{"formula": "Sr5BiCuTi5O18", "sg": "P63", "xc": "ML-r2SCANh", "predicted band gap [eV]": 1.93}
{"formula": "BeCN2", "sg": "I-42d", "case": "P on N's site", "xc": "ML-r2SCAN with HSE06 band edges", "remark": "further charges may be stable", "charge-state transition level (+1/0) referenced to the VBM [eV]": 1.44}
{"formula": "RbPbIn4Ta4O18", "sg": "Amm2", "xc": "ML-r2SCAN", "formation enthalpy [eV per atom]": -2.43}
{"formula": "FeAs4", "sg": "C2221", "case": "Te_As defect, optimal growth conditions for forming the defect", "xc": "ML-r2SCAN with HSE06 band edges", "remark": "further charges may be stable", "formation energy with the Fermi level at midgap [eV]": 0.63}
{"formula": "Pb10Ir6O27", "sg": "R3m", "case": "neutral Va_O defect, under oxygen-rich conditions", "xc": "ML-r2SCAN+U", "formation energy [eV]": 0.05}
{"formula": "LaMnTlS4", "sg": "P2/m", "xc": "ML-r2SCAN", "shear modulus [GPa]": 16.0}
{"formula": "AgCr5S8", "sg": "Cm", "xc": "ML-HSE06", "ε_inf": 8.8}
{"formula": "Immm CsS(011) on Fd-3m Ge(100)", "xc": "ML-r2SCAN+rVV10 with HSE06 band edges", "VBO (CsS − Ge) [eV]": -1.32}
{"formula": "W5TcGe12", "sg": "P1", "xc": "ML-r2SCAN", "formation enthalpy [eV per atom]": 0.07}
{"formula": "TiBe5Al2N6", "sg": "Cc", "xc": "ML-HSE06", "ε_inf": 5.75}
{"formula": "Ba3In", "sg": "P63/mmc", "xc": "ML-r2SCAN", "predicted band gap [eV]": 0.00}
{"formula": "(11-23)-oriented Fe3CoN surface", "sg": "R-3m", "xc": "ML-r2SCAN", "specific surface energy [J m⁻²]": 2.00}
{"formula": "non-crystalline tin gallium zinc oxide (Sn0.58Ga0.3Zn0.12O1.73)", "xc": "ML-r2SCAN", "remark": "a learned potential made the glass", "static dielectric constant ε0": 13.9}
{"formula": "NaSrCr4S8", "sg": "C2/m", "xc": "ML-r2SCAN+D4", "formation enthalpy [eV per atom]": -1.22}
{"formula": "(100)-oriented TlSbP2Se6 surface", "sg": "P21", "case": "from the bulk band edges", "xc": "ML-r2SCAN+rVV10", "valence band maximum below the vacuum level [eV]": 5.76}
{"formula": "ZrFe3Mo3", "sg": "P63/mmc", "xc": "ML-r2SCAN", "bare plasma frequency ωpl [eV]": 2.40}
{"formula": "DyInTe3Se10", "sg": "P3m1", "xc": "ML-r2SCAN+rVV10", "shear modulus [GPa]": 14.9}
{"formula": "Lu2SiO5(20-1)/LiZnAs(110) [F-43m] junction", "xc": "ML-r2SCAN+rVV10 with HSE06 band edges", "VBO (Lu2SiO5 − LiZnAs) [eV]": -3.94}
{"formula": "(100)-oriented V2OsSi surface", "sg": "P42/n", "xc": "ML-PBEsol", "vacuum work function [eV]": 4.47}
{"formula": "(10-10)-oriented Cr2Se2IBr surface", "sg": "P3m1", "xc": "ML-r2SCAN+rVV10", "specific surface energy [J m⁻²]": 0.65}
{"formula": "non-crystalline S-Ge-Sb-Te (20 at.% Ge, 7 at.% Sb and 7 at.% Te, balance S)", "xc": "ML-r2SCAN+D3", "remark": "a learned potential made the glass", "formation energy per atom [eV per atom]": -0.17}
{"formula": "Zr6PdAu2", "sg": "Fmmm", "case": "(001) surface", "xc": "ML-r2SCAN", "vacuum work function [eV]": 4.41}
{"formula": "K2ZrCoO4", "sg": "I-4", "xc": "ML-HSE06", "predicted band gap [eV]": 3.74}
{"formula": "(001)-oriented Ba2MgGa6AgAu2 surface", "sg": "P21/m", "xc": "ML-r2SCAN", "specific surface energy [J m⁻²]": 0.73}